Surrogate-model predictions

A carbon atom occupying a hafnium lattice site paired with a tantalum atom occupying a hafnium lattice site in monoclinic HfO2 was studied in ML-estimated HSE06, where its pair binding energy (C_Hf^{+3} + Ta_Hf^{+1} → (C_Hf-Ta_Hf)^{+4}, isolated defects minus complex) equals -0.14 eV.
Within surrogate HSE06, an arsenic atom occupying a carbon lattice site paired with a silicon antisite on the carbon site in 4H-SiC is found to have a pair binding energy (neutral defects, isolated defects minus complex) of -0.07 eV.
Within ML-predicted HSE06, copper at an interstitial site paired with copper at an interstitial site in α-quartz SiO2 is found to have a pair binding energy (Cu_i^{-1} + Cu_i^{-1} → (Cu_i-Cu_i)^{-2}, isolated defects minus complex) of 0.05 eV.
A germanium atom occupying a gallium lattice site paired with a nickel atom occupying a gallium lattice site in monoclinic Ga2O3 was studied in ML-predicted HSE06, where its pair binding energy (neutral defects, isolated defects minus complex) equals 3.07 eV.